Estimated by a model fitted to DFT

We ran estimated HSE06 on a complex of the V_Zr defect and the Mg-on-Zr substitution at nearest-neighbour separation in baddeleyite (ZrO2) and found that its binding energy of the 0 complex is 1.14 eV.